{"compound": "AgBSTe(010) surface", "space_group": "Cc, No. 9", "system": "from the bulk band edges", "method": "ML-hybrid DFT (HSE06)", "ionization energy [eV]": 5.46}
{"compound": "rhombohedral Bi₂Se₃(0001) grown on monoclinic Ba₂TiO₄(010)", "method": "ML-r2SCAN+rVV10 with HSE06 band edges", "valence offset (film less substrate) [eV]": 0.17}
{"compound": "CaBi2O4", "space_group": "P1", "method": "ML-DFT (r2SCAN)", "energy of formation [eV/atom]": -1.83}
{"compound": "La₆PdSe₅", "space_group": "C2/m, No. 12", "method": "ML-r2SCAN+rVV10", "energy of formation [eV/atom]": -2.03}
{"compound": "Sr5YSi5RhO4", "space_group": "I-42m", "method": "ML-DFT (r2SCAN)", "bulk modulus [GPa]": 73}
{"compound": "film of Mg(0001) on Nb₂C(01−11)", "method": "ML-r2SCAN+rVV10", "remark": "this method failed a lab check", "work of separation [J/m²]": 2.26}
{"compound": "cubic TbMg(110) deposited on cubic Cs₂TeBr₆(100)", "method": "ML-r2SCAN+rVV10", "remark": "this method failed a lab check", "work of separation [J/m²]": 1.02}
{"compound": "AgTmS2", "space_group": "P1", "system": "interstitial As", "method": "an ML model of the study of a defect (r2SCAN, against HSE06's band edges)", "remark": "further charges may be stable", "defect's formation energy in mid-gap, under the growth that favours it [eV]": 2.41}
{"compound": "AlGaSb₂(110)–Be interface", "method": "ML-DFT (r2SCAN)", "interface energy [J/m²]": 1.59}
{"compound": "As₂BaO₈Zn₂", "space_group": "P2₁/c, No. 14", "system": "Ga_As, at the chemical potential limit most favorable to the defect", "method": "ML-r2SCAN with HSE06 band edges", "remark": "further charges may be stable", "formation energy with Fermi level in mid gap [eV]": 3.18}
{"compound": "film of hexagonal Cd(10-11) on cubic Na₂S(111)", "method": "ML-r2SCAN+rVV10 with HSE06 band edges", "remark": "this method failed a lab check", "electron barrier [eV]": 1.03}
{"compound": "Mg₀.₆₅Y₀.₂₅Si₀.₁O₁.₂₂₅ glass", "method": "ML-hybrid DFT (HSE06)", "remark": "a learned potential made the glass", "predicted gap with tail states [eV]": 4.77}
{"compound": "LiNbSSe", "space_group": "Pna2₁, No. 33", "method": "ML-r2SCAN and r2SCAN+rVV10", "static permittivity": 15.1}
{"compound": "Au in Cu at 550 K", "method": "ML-DFT (r2SCAN)", "free energy of segregation to grain boundaries [eV]": -0.33}
{"compound": "CdSe(000-1)–Rh interface", "method": "ML-DFT (r2SCAN)", "interface energy [J/m²]": 1.00}
{"compound": "bcc Mo", "system": "dilute limit of Sb doping", "method": "ML-DFT (r2SCAN)", "heat of solution from its element [eV]": 0.73}